Crystal  Space group  System  Functional  Remark  Result
orthorhombic WY3C3(011) surface  Cmcm, No. 63  -  ML-r²SCAN  -  γ_surf 1.6 J/m^2
orthorhombic Rh4Ba2Si5(001) surface  Cmcm, No. 63  -  ML-RPBE  -  RPBE adsorption energy of C 2.6 eV
orthorhombic TiS2  Ibam, No. 72  S vacancy defect (Vac_S)  ML-DD-RSH-CAM  further charges may be stable  transition level ε(1+/0) measured from the VBM 1.1 eV
orthorhombic NH4SnI3  Pnma, No. 62  N-on-Sn antisite defect (N_Sn)  ML-DD-RSH-CAM  further charges may be stable  transition level ε(1+/0) measured from the VBM 0.8 eV
hexagonal InHf2  P6_3/mmc, No. 194  -  ML-r²SCAN  -  E_f -0.2 eV per atom
monoclinic Ga2Rh2Ca  Cm, No. 8  -  ML-r²SCAN  -  bulk elastic modulus 94 GPa
monoclinic NiLi2S2(001) surface  C2/m, No. 12  from the bulk band edges  ML-HSE  -  ionization energy 4.8 eV
hexagonal NZn3Ga2  P6/mmm, No. 191  -  ML-r²SCAN  -  predicted energy gap 0.0 eV
monolayer MoS2 on Mo(110)  -  -  ML-r2SCAN+rVV10 with HSE06 band edges  this method failed a lab check  n-type barrier height 0.8 eV
triclinic VCaS2O7  P-1, No. 2  -  ML-r2SCAN+U and HSE06  -  static dielectric constant 7
Pb(111)/MoB(112) stack  -  -  ML-r2SCAN+rVV10  this method failed a lab check  W_sep 1.7 J/m^2
monoclinic Mg3Te2Se  Cc, No. 9  Co dopant on a Mg site (Co_Mg)  ML-r2SCAN+rVV10 with HSE06 band edges  further charges may be stable  transition level ε(1+/0) measured from the VBM 0.3 eV
Mg2Cu on Ge(001)  -  -  ML-r²SCAN  -  energy per unit interface area 0.5 J/m^2
Ti2CCl2/SnS2 monolayer contact  -  -  ML-r2SCAN+rVV10 with HSE06 band edges  this method failed a lab check  n-type barrier height 0.3 eV
tetragonal IrBaAs3  I4mm, No. 107  -  ML-r²SCAN  -  shear modulus μ 44 GPa
cubic MnFe2Si  F-43m, No. 216  neutral Si vacancy defect (Vac_Si), Si-rich conditions  ML-r²SCAN  -  E_f 2.4 eV
Cu3Au(111)/antimonene monolayer contact  -  -  ML-r2SCAN+rVV10 with HSE06 band edges  this method failed a lab check  n-type barrier height 0.7 eV
Sr3TeMoO9  P63/mmc  -  ML-HSE  -  predicted energy gap 4.1 eV
CdxMg1−xS (x = 0.3125)/In0.125Al0.3125Ga0.5625P0.875Sb0.125 heterojunction, (001) orientation, at the in-plane lattice constant of GaAs  -  -  ML-HSE06 + spin-orbit coupling  this method failed a lab check  valence band offset ΔEv (positive if lower in the second layer) -1.9 eV
tetragonal Ru2ScCr(110) surface  P4/mmm, No. 123  -  ML-GGA-PBEsol  -  γ_surf 2.4 J/m^2
trigonal ordered AgIn0.5Ga0.5O2  P-3m1, No. 164  -  ML-r2SCANh  -  static dielectric constant 9
AlAs1−xSbx (x = 0.5)/In0.8125Ga0.1875As0.625P0.375 heterojunction, (001) orientation, at the in-plane lattice constant of InAs  -  -  ML-HSE06 + spin-orbit coupling  this method failed a lab check  conduction band offset ΔEc (positive if lower in the first layer) -0.9 eV
Sc5Rh2  C2/c  -  ML-r²SCAN  -  plasma frequency 1.8 eV
trigonal MgLaRbBr6  P312, No. 149  -  ML-HSE06, on the structure from r2SCAN+rVV10  -  high-frequency dielectric constant (HSE06) 2.8